Rough figures, taken from calculations and perturbed at random

approximate r2SCAN predicts that C migration by the interstitial mechanism in HfO2 (space group P21/c) (monoclinic, charge -2) has a migration barrier (within the (1 0 0) plane) of 2.31 eV.